ML estimates for possibly hypothetical materials (not simulated directly).

At the ML-r2SCAN+rVV10 level, Al2Se5 in Cmc2_1 shows a mean lattice thermal conductivity with one isotope of each element at 300 K by the Boltzmann equation in r2SCAN of 3.5 W/(m K).
According to ML-r2SCAN with HSE06's shift, amorphous S0.52Se0.45P0.03 (remark: a learned potential made the glass; this method failed a lab check) has a predicted Tauc gap of 1.89 eV.
At the ML-r2SCAN+rVV10 level, amorphous W0.55Mg0.38Sn0.07O2.17 (remark: a learned potential made the glass) shows a density of 5.52 g/cm³.
According to ML-r2SCAN meta-GGA, the crystalline Ni3Al/SiO2 interface (remark: a learned potential made the glass; this method failed a lab check) has an effective work function of 4.55 eV.
At the ML-r2SCAN meta-GGA level, Li2ZrNP in P3m1 shows a formation energy of -1.17 eV/atom.
At the ML-r2SCAN meta-GGA level, ZrPt2 in Pnma shows a bulk modulus of 201 GPa.
According to ML-r2SCAN+rVV10, amorphous In0.59Al0.41O1.5 (remark: a learned potential made the glass) has a formation energy of -2.36 eV/atom.
At the ML-r2SCAN+rVV10 with HSE06 band edges level, a cubic KBr(100)/hexagonal BeO(10-10) heterostructure shows a valence offset (film less substrate) of 1.17 eV.
According to ML-r2SCAN meta-GGA, amorphous Nb53S26Zr21 oxide (remark: a learned potential made the glass) has a static dielectric constant of 16.5.
According to ML-r2SCAN meta-GGA, the (100) face of Mg5FeO6 in C2/m (from the bulk band edges) has an ionization potential of 3.41 eV.
According to ML-HSE06 hybrid DFT, amorphous Se0.46S0.27Ge0.14Ga0.13 (remark: a learned potential made the glass) has a predicted gap without tail states of 2.25 eV.
According to ML-RPBE, the (201) face of Dy2Rh2Sn in P4/mbm has an adsorption energy of C by RPBE of 2.73 eV.
According to ML-r2SCAN+rVV10 with HSE06 band edges, P63/mmc Lu(10-10) on Fd-3m C(110) (remark: this method failed a lab check) has an electron barrier of 4.27 eV.
According to ML-r2SCAN with hybrid band edges, the Be0.8Ca0.2O/GaN heterojunction (remark: a learned potential made the glass; this method failed a lab check) has an electron barrier of 2.40 eV.
According to ML-r2SCAN with HSE06 band edges, the AlGaN2(000-1)/HfGe interface (remark: this method failed a lab check) has an electron barrier of 1.68 eV.
According to ML-HSE06 hybrid DFT, Sm2IrMnO6 in P2_1/c (remark: 4f levels left out) has a predicted band gap of 1.32 eV.